Calculated results with some random noise added

Within approximate HSE06, one Ta atom in place of a host Zr atom next to the O vacancy in baddeleyite (ZrO2) is found to have a transition level below conduction band (+3/+2) of 1.36 eV.